Estimated by a model fitted to DFT

1. Mn2Au(110) deposited on Ti5Si3(0001): surrogate r2SCAN+rVV10 separation work 3.04 J/m²
2. NbP(001) deposited on TlCl(100): surrogate r2SCAN+rVV10 (remark: this method failed a lab check: work of separation) separation work 1.16 J/m²
3. Ho(10-10) deposited on PdGe(111): surrogate r2SCAN+rVV10 separation work 3.41 J/m²
4. Sr3SnO(100) deposited on YSi(001): surrogate r2SCAN+rVV10 separation work 1.39 J/m²
5. I-42d CuGaS2(101) on F-43m SiGe(110): surrogate r2SCAN+rVV10 separation work 1.28 J/m²
6. NiSi2(110) deposited on Ba2ZnO3(001): surrogate r2SCAN+rVV10 (remark: this method failed a lab check: work of separation) separation work 1.18 J/m²
7. LaCuO3(01-12) deposited on perovskite CaSnO3(010): surrogate r2SCAN+rVV10 (remark: this method failed a lab check: work of separation) separation work 3.15 J/m²
8. hexagonal GaN(11-20) deposited on Sr3V2O8(01-12): surrogate r2SCAN+rVV10 separation work 1.02 J/m²
9. Fm-3m Au(110) on R32 Ni3Se2(01-12): surrogate r2SCAN+rVV10 separation work 1.21 J/m²
10. Pm-3m MgAg(100) on I41/a SrMoO4(001): surrogate r2SCAN+rVV10 (remark: this method failed a lab check: work of separation) separation work 0.82 J/m²
11. P-6m2 LiPd(10-10) on Pm-3m TiRu(100): surrogate r2SCAN+rVV10 separation work 3.9 J/m²
12. Fm-3m ScSb(100) on R-3c Al2O3(0001): surrogate r2SCAN+rVV10 (remark: this method failed a lab check: work of separation) separation work 1.1 J/m²
13. Co(0001) on Hf-ended SrHfO3(010) (orthorhombic perovskite structure): surrogate r2SCAN+rVV10 (remark: this method failed a lab check: a work of adhesion's change between two substrates) ideal work of separation (W_sep) 1.52 J/m²
14. MoO3(100) (molybdite type) with a Pt(001) overlayer: surrogate r2SCAN+rVV10 (remark: this method failed a lab check: a work of adhesion's change between two substrates) ideal work of separation (W_sep) 0.81 J/m²
15. NiS(10-11) deposited on Co2MnSn(100): surrogate r2SCAN+rVV10 separation work 3.11 J/m²
16. SrZnF4(001) deposited on Gd3NbO7(010): surrogate r2SCAN+rVV10 separation work 1.43 J/m²
17. Mg2SiO4(100) deposited on SrMg2Sb2(10-11): surrogate r2SCAN+rVV10 separation work 0.89 J/m²
18. RuAl(110) deposited on FeAl3Si2(110): surrogate r2SCAN+rVV10 separation work 3.82 J/m²
19. P63/mcm Zr5Al3C(0001) on Pnma PdGe(101): surrogate r2SCAN+rVV10 separation work 3.15 J/m²
20. CuNbO3(110) deposited on WSe2(0001): surrogate r2SCAN+rVV10 separation work 0.35 J/m²
21. Dy(10-11) deposited on Zr3Te(101): surrogate r2SCAN+rVV10 separation work 2.25 J/m²
22. Ag(110) deposited on RbCl(100): surrogate r2SCAN+rVV10 (remark: this method failed a lab check: work of separation) separation work 0.35 J/m²
23. LaSb(100) deposited on TbAs(100): surrogate r2SCAN+rVV10 separation work 0.95 J/m²
24. Fddd TiSi2(010) on R-3 La4Ti3O12(0001): surrogate r2SCAN+rVV10 (remark: this method failed a lab check: work of separation) separation work 1.09 J/m²
25. R-3m Sr3V2O8(0001) on P-6m2 GaSe(0001): surrogate r2SCAN+rVV10 separation work 0.3 J/m²
26. TiAl(110) deposited on Ni(111): surrogate r2SCAN+rVV10 separation work 4.46 J/m²
27. YVO4(100) deposited on PtS2(0001): surrogate r2SCAN+rVV10 separation work 0.36 J/m²
28. Pm-3m YMg(100) on R-3m Ca2AsI(10-14): surrogate r2SCAN+rVV10 (remark: this method failed a lab check: work of separation) separation work 0.87 J/m²
29. DyH2(111) deposited on Rb2S(110): surrogate r2SCAN+rVV10 (remark: this method failed a lab check: work of separation) separation work 0.5 J/m²
30. Pnnm InS(101) on Pnma BaCu2S2(100): surrogate r2SCAN+rVV10 separation work 0.97 J/m²
31. Nb3B2(100) deposited on Cu(100): surrogate r2SCAN+rVV10 separation work 3.27 J/m²
32. hexagonal BN(0001) deposited on BaSnO3(110): surrogate r2SCAN+rVV10 separation work 0.72 J/m²